# Learned estimates of DFT results for known or invented materials (not calculations)

Calculations on Pd on AlN(000-1) with ML-r2SCAN with HSE06 band edges (remark: this method failed a lab check) yield a Schottky barrier Φn of 3.70 eV. Calculations on MnTlBr₃ [Pnma, orthorhombic] with ML-r2SCAN+U+rVV10 yield a bulk modulus of 28.9 GPa. With ML-r2SCAN+U, we obtain for VLiSeO₅ [F4̄3m, cubic] an estimated VBM–CBM gap of 3.08 eV. Calculations on PbSc2S4 [Pnma] with ML-r²SCAN yield an electronic part of the relative permittivity at the r²SCAN level of 8.4. With ML-r2SCAN+rVV10, we obtain for a film of Cd(0001) on Mg-terminated MgB₂(0001) (remark: this method failed a lab check) a work of interfacial separation per unit area of 1.47 J/m^2. With ML-r²SCAN, we obtain for AuAl₂ on 3C-SiC(001) an interfacial energy per unit area (γ_int) of 1.72 J/m^2. With ML-r2SCAN+rVV10, we obtain for amorphous indium silicon aluminum tin oxide (In₀.₃₂Si₀.₃₁Al₀.₂₂Sn₀.₁₅O₁.₇₃) (remark: a learned potential made the glass) a formation energy per atom of -2.44 eV atom⁻¹. Calculations on P migration by the vacancy mechanism in Ca2P2O7·2H2O [P-1] (charge: 2, path: the easiest) with ML-HSE06 on a learned potential's paths yield an Em of 1.65 eV.